Rough figures, taken from calculations and perturbed at random

bulk 2H-MoS2, Ta_Mo substitution beside a Cl_S substitution; approximate HSE06; fixed-charge binding energy for Cl_S(0) + Ta_Mo(-1) → Cl_S–Ta_Mo(-1) -0.02 eV
baddeleyite-type HfO2, one O atom in an interstitial position and a single Ti atom replacing Hf side by side; approximate HSE06; transition level above valence band (+2/+1) 0.77 eV
HfZrO4 (space group Pc), nearest-neighbor pair of Ti substituting for Hf and a N atom occupying an O site, an ordered alloy; approximate HSE06 (remark: the host may rearrange around N_O–Ti_Hf(+5)); transition level above valence band (+5/+3) 1.75 eV
bixbyite In2O3, one Ga atom in place of a host In atom next to one N atom in place of a host O atom; approximate HSE06; reaction energy gain for Ga_In(0) + N_O(-1) → Ga_In–N_O(-1) 0.06 eV
α-quartz SiO2, first-neighbour pair formed by one N atom in place of a host O atom and an interstitial F atom; approximate HSE06 (remark: N_O–F_i can rearrange into a lower defect; F_i can rearrange into a lower defect); binding energy for all-neutral constituents 2.47 eV
SnO, substitutional S on the O sublattice diffusing with a O vacancy carrying total charge +2, tetragonal; approximate r2SCAN; long-range migration barrier (within the (0 0 1) plane) 0.62 eV
BN (space group P63/mmc), Cr interstitial in charge state +1, hexagonal, unpaired electrons: 5; approximate r2SCAN; kinetic barrier to long-range diffusion (within the (0 0 1) plane) 0.23 eV
theta-Al2O3 (space group C2/m), substitutional N on the O site adjacent to N on the O sublattice; approximate HSE06; binding energy (attraction positive) for N_O(+1) + N_O(+1) → N_O–N_O(+2) 2.45 eV